Estimates, from a fitted model

So the ML-estimated melting point T_m of LaNbS6Sn is 1400 kelvins.
In CCl2 the ML-estimated melting point is 306 kelvin at room temperature.